Estimates, from a fitted model

yeah Rb2MnAs2H2O8Cl2 (#2) has an ML-estimated volume per atom of 17.12 Å^3
yeah Ca2Ga2GeH2O8 has an ML-estimated volume per atom of 11.70 Å^3